ML-r2SCAN with HSE06's shift predicts that non-crystalline Sn22.1Zr7.8In4.1O66 (remark: a learned potential made the glass; this method failed a lab check) has a predicted E_Tauc of 2.97 eV.
ML-r2SCAN+rVV10 gives non-crystalline indium-germanium-selenium (32 at.% In, 26 at.% Ge and 42 at.% Se) (remark: a learned potential made the glass) an elastic modulus (E) of 39.0 GPa.
ML-r²SCAN gives Y5Th4MgNb13N25 [P-6, No. 174] a bulk modulus B0 of 238 GPa.
ML-r2SCAN+rVV10 with HSE06 band edges gives cubic LaZn(110) on rhombohedral gallium fluoride (0001) (remark: this method failed a lab check) a barrier height ΦBn of 0.59 eV.
ML-r2SCAN+rVV10 gives K4Y3SbSe8 [R-3m, No. 166] a G of 26.9 GPa.
ML-r²SCAN gives the GaTiN2(0001) surface [P63/mmc, No. 194] an E_surf of 0.91 J/m^2.
ML-RPBE gives the Er2NiZn4Ge2(001) surface [I4/mmm, No. 139] a RPBE adsorption energy of O of -1.25 eV.
ML-HSE gives PdMgCuS3 [P42/mcm, No. 132] a predicted band gap of 0.00 eV.